Estimates for ideal, clean interfaces

[ML-predicted r2SCAN+rVV10] C2/m NbAs₂(001)/P4̄m2 AlInAs₂(100) [zincblende (110)] interface (remark: this method failed a lab check: work of separation): interface separation energy = 1.52 J m⁻²
[ML-predicted r2SCAN+rVV10] Pm-3m TaIr3(110) on Im-3m Ta(110): interface separation energy = 6.05 J m⁻²
[ML-predicted r2SCAN+rVV10] Cmcm TiSi2(001) on P-3m1 SrMg2As2(10-11) (remark: this method failed a lab check: work of separation): interface separation energy = 0.94 J m⁻²
[ML-predicted r2SCAN+rVV10] Pm3̄m LaPb₃(110)/Pm3̄m LaPd₃(110) interface: interface separation energy = 2.35 J m⁻²